# Predictions of a model fitted to DFT for known or invented materials (not first-principles results)

non-crystalline Ge66In12Te22
functional: ML-r²SCAN with HSE06's shift
remark: a learned potential made the glass; this method failed a lab check
estimated Tauc-plot optical bandgap: 0.28 eV

Ca4Sc2H5C3N7 in P21/c, monoclinic
functional: ML-r²SCAN
electron effective mass: 2.34 m₀

PrYCl6 in P2/m, monoclinic
functional: ML-r²SCAN
hole effective mass: 2.19 m₀

Cs2Rb3PuO6 in C2/m, monoclinic
functional: ML-r²SCAN+U
hole effective mass: 4.5 m₀